junitoite (CaZn₂Si₂O₇·H₂O) was studied in ML-HSE06, where its estimated band gap equals 5.54 eV. Within ML-r2SCAN, amorphous HfO₂ with a largely disordered LaSr metal gate (remark: a learned potential made the glass; this method failed a lab check) is found to have an effective work function of 3.26 eV. cubic CsTi₂₆B₂₀ (Fm3̄m, cubic) was studied in ML-r2SCAN, where its estimated band gap equals 0.00 eV. monoclinic Ca₄MnSe₅ (C2/m, monoclinic) was studied in ML-r2SCAN, where its estimated band gap equals 2.24 eV. Within ML-r²SCAN+U, a (0 0 1)-oriented surface of tetragonal Cs₃Ni₂F₇ (I4/mmm, tetragonal) (from the bulk band edges) is found to have an ionization potential of 4.99 eV. Within ML-PBEsol, a (1 1̄ 0)-oriented surface of triclinic RbAg₂(CO₃)₂ (P1̄, triclinic) is found to have a surface energy of 0.19 J/m2. triclinic CuInSn₂SiS₄ (P1, triclinic) was studied in ML-r²SCAN+rVV10, where its estimated band gap equals 0.98 eV. melt-quenched amorphous Ge₁₂Si₁₉As₂₀S₄₉ was studied in ML-r²SCAN+D3 (remark: a learned potential made the glass), where its formation energy equals -0.34 eV/atom. amorphous Ta94Sr6 oxide was studied in ML-r²SCAN with HSE06's shift (remark: a learned potential made the glass; this method failed a lab check), where its estimated Tauc gap equals 4.66 eV. Within ML-r²SCAN+rVV10, cubic ScN(100) on top of rhombohedral Sb₂TeSe₂(0001) (remark: this method failed a lab check) is found to have a work of separation of 0.43 J/m². Within ML-r²SCAN with HSE06 band edges, ZrOs2 on 4H-SiC(000-1) (remark: this method failed a lab check) is found to have an electron barrier of 1.40 eV. Within an ML model of a dielectric-dependent hybrid + spin-orbit coupling, BaTi₀.₇₅Sn₀.₂₅O₃/AgSbO₃ grown on LaAl₀.₇₅Sc₀.₂₅O₃(001) (remark: this method failed a lab check) is found to have an electron barrier from the first layer into the second of -1.83 eV. Within ML-r²SCAN with HSE06 band edges, a Cl-on-S substitution (ClS) in gudmundite (FeSbS) (remark: further charges may be stable) is found to have a transition level above valence band (0/-1) of 1.17 eV. Within ML-r2SCAN, melt-quenched amorphous Si₀.₄₁Ta₀.₃Al₀.₂₉O₁.₁₀₉N₀.₅₉₇ (remark: a learned potential made the glass) is found to have a formation energy of -2.23 eV/atom. NbPd₃ on top of β-Ga₂O₃(010) was studied in ML-r2SCAN, where its interface energy equals 1.20 J/m². Within ML-r²SCAN+rVV10 with HSE06 band edges, half-Heusler VFeSb(110)/orthorhombic K₂S₃(110), lattice match 2 is found to have a valence offset (film less substrate) of 0.35 eV.